These calculated values have been blurred a little, so none is exact

indium phosphide, Sb hopping between interstitial positions, q=+1 / approximate r²SCAN / barrier to long-range migration in three dimensions 1.2 eV
aluminum, vacancy-mediated Ru diffusion on the Al sublattice / approximate r²SCAN / barrier to long-range migration in three dimensions 2.36 eV
AlN (space group P63mc), Be migration by the vacancy mechanism, wurtzite, on Al's site, paired with a vacancy of Al, charge -4 / approximate HSE06 (remark: The guest and the vacancy have formal charges of one sign, so they may repel, and be kept together only by the definition) / barrier to migration along the (0 0 1) plane 1.93 eV
calcium fluoride (space group Fm-3m), vacancy-mediated Ga diffusion on the Ca sublattice, fluorite-type, q=-1 / approximate r²SCAN / barrier to long-range migration in three dimensions 1.98 eV
aluminum arsenide, Si hopping between interstitial positions, q=0 / approximate r²SCAN (remark: At the highest saddle the closed shell isn't the lowest electronic state; If the spin changes on the way, to 2 unpaired electrons, the barrier in r2SCAN could be as low as 0.52 eV) / barrier to long-range migration in three dimensions 1.04 eV
lithium tantalate (space group R3c), Sb hopping between interstitial positions, rhombohedral, q=+3 / approximate r²SCAN / barrier to migration along the (0 0 1) plane 4.25 eV
silicon nitride (space group P6_3/m), Na hopping between interstitial positions, β-phase, q=+1 / approximate r²SCAN / energy barrier for migration along [0 0 1] 0.1 eV
tungsten diselenide (space group P6_3/mmc), vacancy-mediated N diffusion on the Se sublattice, bulk 2H, q=-1 / approximate r²SCAN / barrier to migration along the (0 0 1) plane 3.16 eV
zinc sulfide (space group F-43m), vacancy-mediated Li diffusion on the Zn sublattice, zinc-blende, q=-3 / approximate HSE06 (remark: The guest and the vacancy have formal charges of one sign, so they may repel, and be kept together only by the definition) / barrier to long-range migration in three dimensions 1.27 eV
Si (space group Fd-3m), Br migration by the interstitial mechanism, diamond-cubic, charge +1 / approximate HSE06 (remark: The program warned of excitonic_instability at the lowest form or on the highest hop, so an electronic state may not be the lowest; At the highest saddle the closed shell isn't the lowest electronic state; If the spin changes on the way, to 2 unpaired electrons, the barrier in r2SCAN in the smaller cell could be as low as 1.60 eV) / barrier to long-range migration in three dimensions 1.9 eV
Al2O3 (space group C2/m), Sn migration by the vacancy mechanism, θ-phase, on Al's site, paired with a vacancy of Al, charge -2 / approximate HSE06 (remark: The r2SCAN search in the smaller supercell gave a path whose top lies 0.3 eV above this path's highest saddle in that same cell) / energy barrier for migration along [0 1 0] 2.93 eV
BeO (space group P63mc), Br migration by the interstitial mechanism, wurtzite, charge +1 / approximate r²SCAN / barrier to migration along the (0 0 1) plane 1.98 eV
zirconia (space group P2_1/c), Sb hopping between interstitial positions, monoclinic, q=+5 / approximate HSE06 (remark: r2SCAN's barrier changed by -0.31 eV from the smaller supercell to the larger, so it may not be converged in the cell's size) / energy barrier for migration along [1 0 1] 2.25 eV
ordered Hf0.5Zr0.5O2 (space group Pc), Zn hopping between interstitial positions, ordered ferroelectric, q=0 / approximate r²SCAN / energy barrier for migration along [1 0 0] 1.5 eV
disilicon dinitride oxide (space group Cmc2_1), Fe hopping between interstitial positions, orthorhombic, q=0, unpaired electrons: 2 / approximate HSE06 / energy barrier for migration along [0 0 1] 0.41 eV
Mo (space group Im-3m), Mg migration by the vacancy mechanism, bcc, on Mo's site, paired with a vacancy of Mo / approximate r²SCAN / barrier to long-range migration in three dimensions 1.06 eV